Task: estimate the ML-r2SCAN+rVV10 result for Nd(NO$_{3}$)$_{3}$ (space group P2$_{1}$/c).
Answer: elastic constant (C11) 50 GPa

Q: What does ML-r²SCAN give for RbLaHf$_{4}$Sn$_{5}$ (space group I222)?
A: The elastic constant (C11) is 117 GPa.

Q: What does ML-r²SCAN give for CaMg$_{12}$Zn$_{5}$ (space group Immm)?
A: The elastic constant (C11) is 85 GPa.

Task: estimate the ML-r²SCAN result for BiGa2Cr(BO3)4 (space group C2).
Answer: elastic constant (C11) 353 GPa

Q: What does ML-r²SCAN give for PbGaTeO6 (space group P-31c)?
A: The elastic constant (C11) is 253 GPa.

Task: estimate the ML-r²SCAN result for YPd5Mn (space group P4/mmm).
Answer: elastic constant (C11) 184 GPa

Task: estimate the ML-r²SCAN result for HoRuGa$_{3}$ (space group Pm$\bar{3}$m).
Answer: elastic constant (C11) 189 GPa

Q: What does ML-r2SCAN+rVV10 give for In$_{2}$TaAs$_{8}$ (space group P$\bar{1}$)?
A: The elastic constant (C11) is 93 GPa.